Surrogate-model predictions

{"compound": "HfZrO4", "space_group": "Pc", "system": "Sb at a site normally held by Zr next to Sc on the Hf sublattice, an ordered alloy", "method": "estimated HSE06", "binding energy (positive if they attract) (between neutral defects) [eV]": 3.82}